{"compound": "gallium orthoniobate (GaNbO4)", "space_group": "I41/a", "system": "Fe-on-Nb substitution (FeNb), in the growth limit that most favours this defect", "method": "ML-r2SCAN with HSE06 band edges", "remark": "further charges may be stable", "formation energy in the 0 charge state with the Fermi level at the valence band maximum [eV]": 2.08}
{"compound": "barium zirconium trisulfide (BaZrS3)", "space_group": "Pnma", "system": "Al-on-Zr substitution (AlZr), in the growth limit that most favours this defect", "method": "ML-r2SCAN+rVV10 with HSE06 band edges", "remark": "further charges may be stable", "formation energy in the 0 charge state with the Fermi level at the valence band maximum [eV]": 1.58}
{"compound": "AgAsLi2S4", "space_group": "I-42m", "system": "Cl-on-S substitution (ClS), in the growth limit that most favours this defect", "method": "ML-r2SCAN with HSE06 band edges", "remark": "further charges may be stable", "formation energy in the 0 charge state with the Fermi level at the valence band maximum [eV]": 1.37}
{"compound": "Ba2Sn", "space_group": "Pnma", "system": "Er-on-Ba substitution (ErBa), in the growth limit that most favours this defect", "method": "ML-r2SCAN with HSE06 band edges", "remark": "further charges may be stable", "formation energy in the 0 charge state with the Fermi level at the valence band maximum [eV]": 0.40}
{"compound": "C10H18O6", "space_group": "P21/c", "system": "Gd on H's site, in the growth that favours it most", "method": "ML-r2SCAN with HSE06 band edges", "remark": "further charges may be stable", "formation energy in the 0 charge state with the Fermi level at the valence band maximum [eV]": 5.97}
{"compound": "O24Tm5Y11", "space_group": "P1", "system": "Ni-on-O substitution (NiO), in the growth limit that most favours this defect", "method": "ML-r2SCAN with HSE06 band edges", "remark": "further charges may be stable", "formation energy in the 0 charge state with the Fermi level at the valence band maximum [eV]": 2.82}
{"compound": "topaz-type Al2F2GeO4", "system": "Sb-on-Ge substitution (SbGe), in the growth limit that most favours this defect", "method": "ML-r2SCAN with HSE06 band edges", "remark": "further charges may be stable", "formation energy in the 0 charge state with the Fermi level at the valence band maximum [eV]": 2.14}
{"compound": "Ag2CdGeSe4", "space_group": "I-42m", "system": "H interstitial (H_i), in the growth limit that most favours this defect", "method": "ML-r2SCAN+rVV10 with HSE06 band edges", "remark": "further charges may be stable", "formation energy in the 0 charge state with the Fermi level at the valence band maximum [eV]": 1.63}
{"compound": "Ge2La6S14Ti", "space_group": "P3", "system": "vacant La site (VLa), in the growth limit that most favours this defect", "method": "ML-r2SCAN+rVV10 with HSE06 band edges", "remark": "further charges may be stable", "formation energy in the 0 charge state with the Fermi level at the valence band maximum [eV]": 2.10}
{"compound": "Ag2Al2STe3", "space_group": "C2", "system": "Si-on-Al substitution (SiAl), in the growth limit that most favours this defect", "method": "ML-r2SCAN+rVV10 with HSE06 band edges", "remark": "further charges may be stable", "formation energy in the 0 charge state with the Fermi level at the valence band maximum [eV]": 1.50}
{"compound": "BaFPZn", "space_group": "P4/nmm", "system": "vacant Ba site (VBa), in the growth limit that most favours this defect", "method": "ML-r2SCAN with HSE06 band edges", "remark": "further charges may be stable", "formation energy in the 0 charge state with the Fermi level at the valence band maximum [eV]": 3.08}
{"compound": "Ba2O5Y2", "space_group": "C2/m", "system": "Ce-on-Y substitution (CeY), in the growth limit that most favours this defect", "method": "ML-r2SCAN with HSE06 band edges", "remark": "further charges may be stable", "formation energy in the 0 charge state with the Fermi level at the valence band maximum [eV]": 0.41}